intermetallic Y5ZnCo4 [P4/mmm, No. 123] | ML-r²SCAN | unscreened plasma frequency 3.19 eV
Sr2Mg4Zn3Ga [P-4m2] | ML-r²SCAN | unscreened plasma frequency 5.03 eV
Mo2CH [Im-3m, No. 229] | ML-r²SCAN | unscreened plasma frequency 7.30 eV
CaMgCuSn6Ir [P2/m] | ML-r²SCAN | unscreened plasma frequency 4.13 eV
La6Si3Ir4Pb [Pmmm, No. 47] | ML-r²SCAN | unscreened plasma frequency 2.43 eV
yttrium tantalum rhenium silicide (YTa3Re3Si3) [Amm2, No. 38] | ML-r²SCAN | unscreened plasma frequency 2.26 eV
Ca5Si6B4Pt5 [P-43m] | ML-r²SCAN | unscreened plasma frequency 2.31 eV
intermetallic Ta2ZnGa2Al3 [P-4m2, No. 115] | ML-r²SCAN | unscreened plasma frequency 3.46 eV